Surrogate-model predictions

1. polar orthorhombic HfO2, Lu_Hf-S_O complex: estimated HSE06 binding energy (positive if they attract) (between neutral defects) 1.32 eV